Neural-network predictions for known or invented materials

- Ta₂AlC (0001) [P6₃/mmc] on PrN (100) [Fm3̄m]: ML-r²SCAN+rVV10 (remark: this method failed a lab check) work of interfacial separation 2.55 J m⁻²
- Cs3Al3Si20 (Pm-3n), neutral Si vacancy, Si-rich: ML-DFT (r2SCAN) defect formation enthalpy ΔHf 2.44 eV
- amorphous Ge24Al5Ga4S51Te16: ML-hybrid DFT (HSE06) (remark: a learned potential made the glass) predicted electronic gap not counting tail states 2.16 eV
- SiGe (Ge fraction 0.78125)–SiGe (Ge fraction 0.71875) heterointerface on a (001) Si substrate: ML-HSE06 + SOC (remark: this method failed a lab check) valence band offset ΔEv (positive if lower in the second layer) 0.07 eV
- 1L ZrSe₂/Td-WTe₂: ML-r²SCAN+rVV10 with HSE06 band edges (remark: this method failed a lab check) Schottky barrier Φn 0.22 eV
- La₀.₅Bi₀.₅ScO₃–YScO₃ heterointerface on a (001) BaSnO₃ substrate: an ML model of a dielectric-dependent hybrid + SOC (remark: this method failed a lab check) valence band offset ΔEv (positive if lower in the second layer) 0.53 eV
- Pb (111) coating on Ta-ended TaB₂ (0001): ML-r²SCAN+rVV10 (remark: this method failed a lab check) work of separation (WoS) 2.72 J m⁻²
- amorphous Ge34Te33Se33: ML-r²SCAN with HSE06's shift (remark: a learned potential made the glass; this method failed a lab check) predicted Tauc gap 0.83 eV
- BaLa₂YRh (P4/mmm): ML-DFT (r2SCAN) bare plasma frequency ωpl 2.74 eV
- TiMo₇(210) slab (P4/mmm): ML-BEEF-vdW, on RPBE's structures adsorption energy ΔE_H calculated with the BEEF-vdW functional -0.70 eV
- β-Al0.5In0.25Ga1.25O3/β-Al0.5Ga1.5O3 on β-Al0.5Ga1.5O3(010): an ML model of a dielectric-dependent hybrid + SOC (remark: this method failed a lab check) conduction band offset ΔEc (positive if lower in the first layer) 0.29 eV
- Re (0001) coating on WO₃ (1̄01): ML-r²SCAN+rVV10 with HSE06 band edges Schottky barrier Φn 0.04 eV
- BaCaGe(100) slab (Pnma): ML-DFT (r2SCAN) ionization potential (IP) 1.95 eV
- crystalline NiOs on amorphous HfO₂: ML-DFT (r2SCAN) (remark: a learned potential made the glass) ideal work of separation with unrelaxed surfaces 1.75 J m⁻²
- Li₂ZnSnS₄ (Cmc2₁), antisite Sn on the Zn sublattice: ML-r²SCAN with HSE06 band edges (remark: further charges may be stable) (+1/0) CTL above the VBM 1.66 eV
- crystalline Ti₃Pt on amorphous ZrO₂: ML-DFT (r2SCAN) (remark: a learned potential made the glass; this method failed a lab check) EWF 3.69 eV
- Ba2LaLu3Te8 (Cm): ML-hybrid DFT (HSE06) predicted band-gap energy 1.42 eV
- La5Si3 on SiGe(110): ML-DFT (r2SCAN) interfacial energy per unit area (γ_int) -0.19 J m⁻²
- KInGe2O6 (Pbca), (210) surface: ML-r²SCAN+rVV10 ionization potential (IP) 6.63 eV
- amorphous Sb73Zn14Hf7W6 oxide: ML-DFT (r2SCAN) (remark: a learned potential made the glass) dielectric constant κ (static) 15.1
- La₆IrAg (C2/m): ML-r²SCAN+rVV10 compression modulus 33.4 GPa
- InGaAs (In fraction 0.9375)–GaPSb (Sb fraction 0.8125) heterointerface on a (110) InP substrate: ML-HSE06 + SOC (remark: this method failed a lab check) valence band offset ΔEv (positive if lower in the second layer) -0.45 eV
- Ba₀.₅Pb₀.₅TiO₃–LaLu₀.₇₅Y₀.₂₅O₃ heterointerface on a (001) SrHfO₃ substrate: an ML model of a dielectric-dependent hybrid + SOC (remark: this method failed a lab check) conduction band offset ΔEc (positive if lower in the first layer) 3.60 eV
- BaBi₂As₄O₁₂ (I4/m): ML-DFT (r2SCAN) valence-band hole effective mass 2.11 mₑ